Approximate values from a learned model:

Q: What does ML-DFT-r2SCAN give for Mg$_{2}$Al$_{3}$Si$_{5}$ (space group No. 6)?
A: The bulk modulus is 72 GPa.